ML-r2SCAN with HSE06 band edges predicts that a substitutional Fe impurity at the Zn site in Zn₃GaAlSe₆ (R3) (remark: further charges may be stable) has an acceptor level (0/-1) above Ev of 2.40 eV.
ML-r2SCAN with HSE06 band edges predicts that a substitutional F impurity at the O site in Ge₃SiO₈ (P3₂21) (under the most favorable growth conditions for the defect) (remark: further charges may be stable) has a formation energy (EF = Eg/2) of 0.56 eV.
ML-r2SCAN+rVV10 with HSE06 band edges gives Ce(001) on TiO2(101) (anatase structure) a φBn of -0.02 eV.
ML-DFT-r2SCAN gives VZn2Al (P4/mmm) a plasma frequency ωp of 3.61 eV.
ML-r2SCAN+rVV10 gives Ac2PdSe (Cmcm) a bulk modulus of 65 GPa.
ML-r2SCAN with HSE06 band edges gives a substitutional Ge impurity at the P site in MgP₂ (C2/c) (remark: further charges may be stable) a donor level (+1/0) above Ev of 0.30 eV.
ML-DFT-r2SCAN predicts that Ba₃SrGa₃Al₃O₁₂Te (P1) has a formation energy per atom of -2.81 eV/atom.
ML-r2SCAN+rVV10 with HSE06 band edges gives a substitutional F impurity at the Se site in Mg₂TeSe (Cm) (under the most favorable growth conditions for the defect) (remark: further charges may be stable) a formation energy (EF = Eg/2) of 1.17 eV.
ML-DFT-r2SCAN gives Sc₄O (C2/c) a bulk modulus of 74 GPa.
ML-r2SCAN+U predicts that CdZrO₃ (Pnma) has an ε∞ of 4.90.
ML-r2SCAN+rVV10 gives Te₁₆O₃₃ (P1) (at T = 300 K) a lattice thermal conductivity κl in the absence of isotopic disorder of 1.22 W/(m·K).
ML-DFT-r2SCAN predicts that the (100) face of HfMg₉In₂ (Amm2) has a r²SCAN adsorption energy of NH₃ of -0.87 eV.
ML-r2SCAN with HSE06's shift predicts that amorphous Sn82Bi12Si6 oxide (remark: a learned potential made the glass; this method failed a lab check) has a predicted optical band gap (Tauc) of 2.58 eV.
ML-DFT-r2SCAN gives the (01-11) face of Ti₃Tc₂Al (P-3m1) a workfunction of 3.84 eV.
ML-DFT-r2SCAN predicts that Ca₂BeAl₂Si₃O₁₂ (P2₁) has a shear modulus G of 63 GPa.
ML-DFT-r2SCAN gives IrNiRu4Sn2 (P4/mmm) a formation energy per atom of 0.05 eV/atom.